ZnSnSbAs [Cc], Fe on Sn's site, in the growth that favours it most | ML-r2SCAN+rVV10 with HSE06 band edges (remark: further charges may be stable) | formation energy with Fermi level in mid gap: 1.28 eV
Cu2GaBS4 [I-4], silicon dopant on a copper site, Δμ at the growth limit of lowest defect ΔH_f | ML-r2SCAN with HSE06 band edges (remark: further charges may be stable) | formation energy with Fermi level in mid gap: 3.86 eV
PrTeI [Pmmn], silver at an interstitial site | an ML model of the study of a defect (r2SCAN+rVV10, against HSE06's band edges) (remark: further charges may be stable) | defect's formation energy in mid-gap, under the growth that favours it: 0.27 eV
GePoO4 [I41/a], germanium vacancy, Δμ at the growth limit of lowest defect ΔH_f | ML-r2SCAN with HSE06 band edges (remark: further charges may be stable) | formation energy with Fermi level in mid gap: 2.80 eV